Values estimated by a neural network for real and hypothetical materials (not simulated directly):

At the ML-r2SCAN+rVV10 with HSE06 band edges level, the rhombohedral BaSnF6(01-12)/SiC(110) (F-43m) heterojunction shows a ΔE_v (BaSnF6 relative to SiC) of -5.27 eV.
According to ML-r2SCAN+rVV10 with HSE06 band edges, Fm-3m HgF2(110) on Fd-3m Ge(110) has a ΔE_v (HgF2 relative to Ge) of -2.71 eV.
According to ML-r2SCAN+D4, a (001)-oriented surface of Ca3ZnC3 [No. 51] has a workfunction of 2.63 eV.
According to ML-r2SCAN and r2SCAN+rVV10, Be2InB3O9 [No. 12] has an ε_s of 7.0.
At the ML-DFT (r2SCAN) level, Nd4HfN4 [I4/m] shows an incompressibility of 124 GPa.
According to ML-r2SCAN+rVV10 with HSE06 band edges, hexagonal Hf(0001) on top of hexagonal K3Sb(0001) (remark: this method failed a lab check) has an n-type barrier height of -0.07 eV.
According to ML-r2SCAN+U+rVV10, NiMn3O10 [No. 2] has a valence-band hole effective mass of 8.8 mₑ.
At the ML-r2SCAN+rVV10 level, glassy In0.33Sn0.24Zn0.22Ga0.21Ox (remark: a learned potential made the glass) shows a modulus of elasticity of 112 GPa.